Calculated results with some random noise added

We ran approximate hybrid DFT (HSE06) on a Sr(Hf)-Mg(Hf) pair in monoclinic ordered Hf₀.₅Zr₀.₅O₂ [Pc] (modeled as an ordered alloy) (remark: the host may rearrange around Mg_Hf–Sr_Hf(-2)) and found that its E(0/2−) - E_VBM is 1.23 eV.